Estimated by a model fitted to DFT

## wurtzite ZnO, nearest-neighbour configuration of I on the O sublattice and an extra N atom between lattice sites
ML-estimated HSE06 results
remark: shallow levels aren't counted
E_C − ε(+2/+1): 1.93 eV